# Output of a DFT surrogate for possibly hypothetical materials

ML-HSE run on trirubidium hydrogen diselenate (space group C2/c), (100) slab, from the bulk band edges finished: ionization potential (IP) = 7.1 eV
ML-r²SCAN run on Zr₈C₂Y (space group C2/m) finished: enthalpy of formation = -0.3 eV per atom